Surrogate-model predictions

Compound  Method  Remark  Work of separation [J/m²]
rubidium chloride (110) (Fm-3m)/iron borate (10-11) (R-3c) stack  ML-predicted r²SCAN+rVV10  -  0.48
dizirconium silicide (001) (I4/mcm)/Ca4P2O(001) (I4/mmm) stack  ML-predicted r²SCAN+rVV10  this method failed a lab check: work of separation  1.55
tin monosulfide (100) (Pnma)/dicesium trisulfide (110) (Cmc21) stack  ML-predicted r²SCAN+rVV10  -  0.25
Pt2Ge(10-10) (P-62m)/nickel diantimonide (010) (Pnnm) stack  ML-predicted r²SCAN+rVV10  -  2.02
palladium sulfide (001) (P42/m)/lead selenide (100) (Fm-3m) stack  ML-predicted r²SCAN+rVV10  -  0.85
molybdenum(110) (Im-3m)/osmium diantimonide (010) (Pnnm) stack  ML-predicted r²SCAN+rVV10  this method failed a lab check: work of separation  3.09
yttrium tetraboride (100) (P4/mbm)/dysprosium oxytelluride (102) (I4/mmm) stack  ML-predicted r²SCAN+rVV10  this method failed a lab check: work of separation  1.95
Fm-3m ScB12(100) on I-43d Sc4C3(100)  ML-predicted r²SCAN+rVV10  this method failed a lab check: work of separation  3.63
tin(101) (I41/amd)/zinc chloride (110) (Pna21) stack  ML-predicted r²SCAN+rVV10  this method failed a lab check: work of separation  0.5
P63/mmc Pt2B(0001) on Pm-3n Nb3Te(111)  ML-predicted r²SCAN+rVV10  -  3.95
platinum digermanide (110) (Pnnm)/copper cadmium germanium selenide (001) (I-42m) stack  ML-predicted r²SCAN+rVV10  this method failed a lab check: work of separation  0.65
radium(110) (Im-3m)/TmAu(110) (Pm-3m) stack  ML-predicted r²SCAN+rVV10  -  1.31
NaRhO2(0001) (R-3m)/aluminum nitride (0001)A (P63mc) stack  ML-predicted r²SCAN+rVV10  -  1.49
Pnnm CuSe2(010) on Pnma NiSi(111)  ML-predicted r²SCAN+rVV10  -  1.86
Fd-3m YRh2(110) on Fm-3m Cs2ZrCl6(110)  ML-predicted r²SCAN+rVV10  this method failed a lab check: work of separation  0.65
Ti2Se(110) (Pnnm)/NdCd(110) (Pm-3m) stack  ML-predicted r²SCAN+rVV10  -  2.47